Ag3Cs2FrSb2 (#166) was studied in ML-r2SCAN+rVV10, where its atomisation energy per atom equals 2.64 eV atom⁻¹. Within ML-r2SCAN+rVV10, RuLaCa2 (#63) is found to have an elastic modulus c13 of 21 GPa. KNa(BH4)2 (R-3m) was studied in ML-r2SCAN shifted to the HSE06 gap, where its optical absorption edge at 1 μm⁻¹ (direct transitions only) equals 7.84 eV. Cd2Nb2S7 (C2/m) was studied in ML-r2SCAN meta-GGA, where its universal anisotropy index A^U equals 4.6. Within ML-r2SCAN meta-GGA, AlNdSrGeO6 (#11) (absolute temperature 300 K) is found to have a frequency at which the normalised accumulated lattice thermal conductivity reaches 90% of 327 1/cm. Within ML-r2SCAN and r2SCAN+rVV10, Sr3O2S (#164) is found to have an ionic dielectric constant of 9.5. Within ML-r2SCAN+U+rVV10, CoAuF7 (#2) is found to have an energy gain of the FM state over the most stable alternative spin configuration of -6 meV per magnetic atom. Cs4AgAs2 (R-3m) was studied in ML-r2SCAN+rVV10, where its reflectivity for light of wavelength 650 nm equals 19.1 %. Within ML-r2SCAN+rVV10, Ba3SrC3 (P63/m) is found to have a ν of 0.304. Within ML-r2SCAN meta-GGA, PtRuNb (#189) is found to have a cohesive energy with SOC of 6.34 eV atom⁻¹. Within ML-r2SCAN meta-GGA, Rh4Co3Zr (#166) is found to have a mean sound velocity vm of 3.20 km s⁻¹. Within ML-r2SCAN+U+rVV10, Ni4Se7SO24F8 (#25) (absolute temperature 300 K) is found to have a constant-volume heat capacity of 2.31 MJ/(m³ K).